A machine-learned model estimated all of the following values to approximate the stated functional; they are not calculations or measurements. Some random noise has been added.

The value we adopt for the surrogate r2SCAN bulk-to-interface transfer energy (dopant energy at the best interface site minus that in the semiconductor) of PtSi on SiGe (110) with an extra tungsten atom between lattice sites at the interface (remark: an idealized interface) is about -1.98 eV.
For reference, the surrogate HSE06 capture energy (drop in energy on adding one neutral interstitial to the neutral cluster) for an interstitial manganese atom bound to a vacancy decorated with one In on adjacent substitutional sites in diamond-cubic Ge is 2.5 eV.
System: bismuth occupying one Si site at the interface of Ir2Si on Si (110) (remark: an idealized interface); functional: surrogate r2SCAN; segregation energy (final minus initial energy as the dopant leaves the semiconductor interior for the best interface site): -1.0 eV.
Surrogate HSE06 predicts the binding energy (positive if they attract) (between neutral defects) for the B–W complex (B(Ge)–W(i)) in zinc-blende Si0.5Ge0.5 (#216, long-range-ordered alloy) to be about 0.6 eV.
For reference, the surrogate HSE06 binding energy (positive if they attract) (between neutral defects) for Fe on Ge's site next to La on Ge's site in zinc-blende SiGe (F-43m, an ordered alloy) is 1.12 eV.
In the surrogate r2SCAN description of Rh (111)/lithium niobate-structured LiTaO3 (10-10) with 7.1 atoms of nitrogen per square nanometre between film and substrate (remark: not checked against measurements), the relaxed work of adhesion is 0.3 J m⁻².
According to surrogate HSE06, the pair binding energy (> 0 is attractive) for neutral pair from neutral constituents for a defect pair of a germanium monovacancy and fluorine on the germanium site in zinc-blende SiGe (F-43m, cubic, an ordered alloy) equals 2.4 eV.
Applied to Rh (111)/MnP-structured PtSi (011) with an amount of fluorine equivalent to 0.21 ML between film and substrate (remark: this method has passed no lab check, and failed one on pairs that react), surrogate r2SCAN+rVV10 gives the film-substrate work of separation (including relaxation, with the impurity remaining on the surface where it is more stable) as about 2.0 J m⁻².
For a rhenium-on-zinc substitution adjacent to a bismuth-on-oxygen substitution in Ga1 In1 O4 Zn1 (P2/m, chemically ordered alloy), the E$_{bind}$ (neutral defects, energy released on pairing) at the surrogate HSE06 level of theory is 1.1 eV.
Surrogate r2SCAN+rVV10 separation energy per unit area (after relaxation, impurity kept on the side that minimizes the energy) for the Ni (111)/rock salt-structured VN (110) interface with 1.0e15 atoms/cm² of chlorine (remark: this method has passed no lab check, and failed one on pairs that react): 1.0 J m⁻².
